# Properties predicted by machine learning for known or invented materials (not simulated directly)

SrMnOSe in P2₁/m by ML-hybrid DFT (HSE06) → estimated band gap 3.20 eV
Cd₂H₃I in P3̄m1, calculated at 300 K by ML-DFT (r2SCAN) → phonon thermal conductivity of the isotopically pure crystal 1.20 W/mK
indium antimonate (InSbO₄) in P2₁/c, C substitutional on O, growth conditions most conducive to defect formation by ML-r2SCAN with HSE06 band edges (remark: further charges may be stable) → defect formation energy E^f for a mid-gap Fermi level 3.64 eV
Ba₂CaAl₂As₄ in C2/m, Hf substitutional on Al by ML-r2SCAN+rVV10 with HSE06 band edges (remark: further charges may be stable) → (0/1+) CTL above the VBM 0.76 eV
Ba₄Y₉AsO₁₃ in Cm by ML-r2SCAN+rVV10 → incompressibility 99 GPa
Zn₃W on top of a-HfSiO₄ by ML-DFT (r2SCAN) (remark: a learned potential made the glass) → ideal work of separation with unrelaxed surfaces 0.57 J/m^2
BaNb₃₁N₃₂ in Pm3̄m, (100) surface plane by ML-DFT (r2SCAN) → γ_surf 0.98 J/m^2
CuPF₇ in P2₁/m, W substitutional on P by ML-r2SCAN with HSE06 band edges (remark: further charges may be stable) → (0/1+) CTL above the VBM 3.15 eV